| compound | symmetry | functional | electron effective mass m* [m0] |
|---|---|---|---|
| hexagonal NaO2Rb | P63/mmc, #194 | ML-r²SCAN | 0.62 |